None of the values below was calculated or measured; each is a machine-learned estimate of what the named method would yield. Some random noise has been added.

For the vacancy-centred Al3BV cluster in Ge, the cluster binding energy (isolated neutral vacancy and dopants minus the neutral cluster) at the estimated HSE06 level of theory is 1.30 eV.
The short answer is that the estimated HSE06 defect-defect binding energy for substitutional Co on the Ge site adjacent to the Sn_Ge substitutional defect in germanium (remark: all defects neutral) is 0.0 eV.
System: a complex of Cu at an interstitial site and Au on the Ge sublattice at nearest-neighbour separation in SiGe (remark: all defects neutral); functional: estimated HSE06; defect-defect binding energy: about 1.3 eV.
In the case of the nearest-neighbour configuration of substitutional Pt on the Ge site and one Ta atom in an interstitial position in SiGe (F-43m), the binding energy (drop in energy from two distant neutral defects to one neutral pair) from estimated HSE06 is 2.2 eV.
In estimated HSE06, the pairing energy (isolated neutral defects minus neutral pair, positive if bound) associated with SiGe with one Hf atom in place of a host Ge atom sitting right next to Mg substituting for Ge is 0.96 eV.
Entry for SiGe (F-43m) containing Zr at a site normally held by Ge and the Cu interstitial as nearest neighbours: estimated HSE06 complex binding energy (sum of the two neutral formation energies minus that of the neutral pair) = 0.65 eV.
Our estimated HSE06 estimate of the pair binding energy (neutral charge states, negative if unbound) for an interstitial Mn atom in the first coordination shell of a single Re atom replacing Si in SiGe (F-43m) is 2.1 eV.
